Output of a DFT surrogate for real and hypothetical materials (not simulated directly)

ML-r²SCAN run on RhSrAs (space group P2_13, No. 198) finished: mean interband ε″ (800–2500 nm) = 26.2
ML-HSE run on Sr4MgS5 (space group Immm), (105) surface, from the bulk band edges finished: EA = 1.73 eV
ML-r²SCAN run on B5C2 (space group Aea2, No. 41) finished: mean longitudinal optical phonon energy = 97.4 meV
ML-r²SCAN run on PdLaTa2 (space group P4/mmm, No. 123) finished: unscreened free-electron (Drude) plasma energy = 4.89 eV
ML-r²SCAN run on Fe4Sn3Rh6Au5 (space group Cm) finished: density of states at the Fermi energy = 0.435 per eV per atom
ML-r²SCAN+rVV10 shifted to the HSE06 gap run on In3K3Cs2I12 (space group P1, No. 1) finished: predicted absorption onset relative to the band gap = 0.055 eV
ML-r²SCAN run on YTi5Ir6 (space group Cmmm) finished: atomisation energy per atom = 6.82 eV atom⁻¹
ML-r²SCAN shifted to the HSE06 gap run on CuLa2SbS5 (space group Cmc2_1, No. 36) finished: optical birefringence (λ → ∞) = 0.144